Values estimated by a neural network for possibly hypothetical materials (not simulated directly):

We ran ML-HSE06 on a carbon substitutional on phosphorus in HgIn4P4S (R3m) (remark: further charges may be stable) and found that its E(0/-) - E_VBM is 0.03 eV.
When a zirconium substitutional on yttrium in yttrium(III) oxide (Y2O3) (Pnma) is calculated with ML-r2SCAN with HSE06 band edges (remark: further charges may be stable), the E(0/-) - E_VBM is 4.40 eV.
We ran ML-HSE06 on a carbon substitutional on phosphorus in ruthenium tetraphosphide (RuP4) (P-1) (remark: further charges may be stable) and found that its E(0/-) - E_VBM is 0.45 eV.
We ran ML-r2SCAN with HSE06 band edges on a native oxygen interstitial in AuVO4 (C2/c) (remark: further charges may be stable) and found that its E(0/-) - E_VBM is 2.38 eV.
We ran ML-r2SCAN+rVV10 with HSE06 band edges on a vacancy on the ruthenium sublattice in RuGa2Al (P42/mnm) (remark: further charges may be stable) and found that its E(0/-) - E_VBM is 0.58 eV.
When a nitrogen substitutional on oxygen in KSrZn3HO5 (Pmn21) is calculated with ML-HSE06 (remark: further charges may be stable), the E(0/-) - E_VBM is 2.17 eV.
We ran ML-HSE06 on a magnesium substitutional on terbium in Tb3ONSe2 (C2/m) (remark: further charges may be stable; 4f levels left out) and found that its E(0/-) - E_VBM is 0.47 eV.
We ran ML-r2SCAN with HSE06 band edges on a nitrogen substitutional on oxygen in BaGa4O7 (Pmn21) (remark: further charges may be stable) and found that its E(0/-) - E_VBM is 2.13 eV.
We ran ML-HSE06 on Al on Ti's site in TiO2 (C2/m) (remark: further charges may be stable) and found that its E(0/-) - E_VBM is 1.11 eV.
When As on Si's site in SiC (F-43m) is calculated with ML-DD-RSH-CAM (remark: further charges may be stable), the E(0/-) - E_VBM is 3.02 eV.
When a vacancy on the oxygen sublattice in Y3NbO7 (C2221) is calculated with ML-DD-RSH-CAM (remark: further charges may be stable), the E(0/-) - E_VBM is 4.51 eV.
We ran ML-DD-RSH-CAM on N on O's site in Bi(HSeO3)(SeO3) (Cc) (remark: further charges may be stable) and found that its E(0/-) - E_VBM is 2.29 eV.
When N on O's site in BaLa2PtO5 (P4/mbm) is calculated with ML-HSE06 (remark: further charges may be stable), the E(0/-) - E_VBM is 1.43 eV.
We ran ML-HSE06 on Mg on Sc's site in Th2ScCPO2 (R3m) (remark: further charges may be stable) and found that its E(0/-) - E_VBM is 0.04 eV.
When a lithium substitutional on magnesium in magnesium aluminum oxide (MgAl2O4) (Fd-3m) is calculated with ML-DD-RSH-CAM (remark: further charges may be stable), the E(0/-) - E_VBM is 2.69 eV.
We ran ML-HSE06 on a nitrogen substitutional on selenium in Sc4SeS5 (C2/m) (remark: further charges may be stable) and found that its E(0/-) - E_VBM is 0.09 eV.
We ran ML-r2SCAN with HSE06 band edges on a silver substitutional on zinc in zinc(II) sulfide (ZnS) (P3m1) (remark: further charges may be stable) and found that its E(0/-) - E_VBM is 0.83 eV.
When an aluminum substitutional on germanium in Cu2HgGeSeS3 (Cm) is calculated with ML-r2SCAN with HSE06 band edges (remark: further charges may be stable), the E(0/-) - E_VBM is 0.02 eV.
When Zr on Y's site in YSbSe3 (P21/m) is calculated with ML-r2SCAN+rVV10 with HSE06 band edges (remark: further charges may be stable), the E(0/-) - E_VBM is 1.30 eV.
We ran ML-r2SCAN+rVV10 with HSE06 band edges on a vacancy on the germanium sublattice in Al31Ge16BS16 (P2) (remark: further charges may be stable) and found that its E(0/-) - E_VBM is 1.02 eV.
When a nitrogen substitutional on oxygen in KAlSi2O6 (C2/c) is calculated with ML-DD-RSH-CAM (remark: further charges may be stable), the E(0/-) - E_VBM is 4.70 eV.
When antisite copper on the scandium sublattice in Cu2ScGaO4 (P-3m1) is calculated with ML-r2SCAN with HSE06 band edges (remark: further charges may be stable), the E(0/-) - E_VBM is 1.18 eV.
When a carbon substitutional on nitrogen in ZnBeGe2N4 (I-4) is calculated with ML-HSE06 (remark: further charges may be stable), the E(0/-) - E_VBM is 1.46 eV.
We ran ML-r2SCAN with HSE06 band edges on a nitrogen substitutional on oxygen in Mg2(BO3)F (Pnma) (remark: further charges may be stable) and found that its E(0/-) - E_VBM is 3.02 eV.